Estimates, from a fitted model

# ML-estimated shear modulus μ [GPa]; ML-estimated maximum zone-centre phonon frequency [meV]; ML-estimated atomic volume Ω [Å³]; ML-estimated thermal conductivity k [W/(m K)]
Yb6AlSiC4, 46 83.5 17.87 2.66
Y<sub>2</sub>Cd<sub>3</sub>, 31 18.4 24.8 21.1
VTi<sub>5</sub>Si<sub>6</sub>, 110 59.4 14.48 9.9
Ge<sub>2</sub>Zr<sub>3</sub>, 80 35.0 19.36 14.6
CeCu2.2Si0.9Ge1.1, 60 44.6 17.05 12.7
Ho<sub>0.5</sub>Er<sub>0.5</sub>, 27 15.4 30.7 10.1
Na<sub>0.7</sub>Li<sub>0.3</sub>, 2.5 29.2 33.7 86
selenium hexafluoride, 4.3 104 14.77 1.47
Be0.1Mg1.9Si0.49Sn0.5Bi0.01, 39 38.2 23.1 3.15
Na<sub>0.6</sub>K<sub>2.4</sub>Sb, 7.8 22.1 39.0 0.93
Na4Ir2RuO8, 41 85.5 11.37 3.52
V<sub>2</sub>SrHo<sub>2</sub>O<sub>7</sub>, 79 85.7 12.05 2.84
cubic Au<sub>0.9</sub>Cu<sub>0.1</sub> [Fm-3m], 31 19.5 16.47 205
Au<sub>2</sub>Ge<sub>2</sub>Nd, 34 29.0 19.79 21.0
TiCuSe<sub>2</sub>, 29 37.5 19.19 1.53
Li0.9Rb0.1F [Fm-3m], 36 48.3 9.79 4.08
Mn<sub>2</sub>Te<sub>2</sub>Pb, 16 23.8 27.2 2.20
Ti<sub>0.65</sub>Nb<sub>0.35</sub>, 25 33.8 17.63 13.3
MnCr2O [P63/mmc], 74 48.5 11.37 9.1
WAlNb<sub>2</sub>, 80 42.0 16.71 16.2
lead tellurate, 35 94.4 14.20 2.03
Al<sub>0.8</sub>Co<sub>6.29</sub>Cr<sub>0.03</sub>Mo<sub>0.88</sub>, 100 37.3 11.57 19.7
Sr<sub>3</sub>Ge<sub>4</sub>Se<sub>2</sub>O<sub>15</sub>, 30 112 14.63 1.82
Ga<sub>2</sub>Si<sub>2.9</sub>Mn<sub>3</sub>Ge<sub>0.1</sub>O<sub>12</sub>, 80 124 10.20 3.43
Sn<sub>2</sub>Ca, 23 23.2 29.1 11.4
Ru0.2N0.8, 73 173 9.94 27.3
ZrTi6Sn6, 65 37.0 19.74 3.39
Sb2SO6, 16 139 14.81 2.28
Bi<sub>2</sub>CO, 20 97.1 21.3 8.1
AuK<sub>3</sub>Cl<sub>6</sub>, 7.3 41.2 28.6 0.83
Ti<sub>3</sub>Au<sub>1.1</sub>C<sub>1.76</sub>N<sub>0.04</sub>, 100 84.9 13.02 23.0
Ru3Si2, 100 55.7 13.06 9.7